Estimates for ideal, clean interfaces

ML-r2SCAN+rVV10 predicts that ytterbium (100) on gallium antimonide (110) (remark: this method failed a lab check: work of separation) has a work of separation of 1.7 J/m².

ML-r2SCAN+rVV10 gives Pnnm RuSb2(110) on Pnma SrZnO2(001) a work of separation of 0.8 J/m².

ML-r2SCAN+rVV10 gives hafnium disulfide (0001) on SrMg2Sb2 (0001) a work of separation of 0.5 J/m².

ML-r2SCAN+rVV10 gives scandium monogermanide (111) on praseodymium dihydride (110) a work of separation of 1.3 J/m².

ML-r2SCAN+rVV10 gives V2GaC (0001) on niobium monoxide (100) a work of separation of 4.3 J/m².

ML-r2SCAN+rVV10 predicts that Pm-3m NbIr3(100) on F-43m GaAs(100) (remark: this method failed a lab check: work of separation) has a work of separation of 3.8 J/m².

ML-r2SCAN+rVV10 gives Fd-3m ZrMo2(110) on P63/mmc Pt2B(0001) a work of separation of 4.9 J/m².

ML-r2SCAN+rVV10 gives potassium hexafluorosilicate (111) on tungsten disulfide (0001) a work of separation of 0.2 J/m².

ML-r2SCAN+rVV10 predicts that Ca(001) on TiO2-ended BaTiO3(001) (cubic perovskite structure) (remark: this method failed a lab check: a work of adhesion's change between two substrates) has a work of separation of 2.6 J/m².

ML-r2SCAN+rVV10 gives Al3Sc (111)/niobium nitride (001) (remark: this method has passed no lab check, and failed one on pairs that react) a work of separation of 1.8 J/m².

ML-r2SCAN+rVV10 gives Pm-3m ScPt3(111) on P63/mmc RhTe(10-10) a work of separation of 1.9 J/m².

ML-r2SCAN+rVV10 gives La(111) on C(111) (diamond structure) (remark: this method failed its lab check) a work of separation of 1.8 J/m².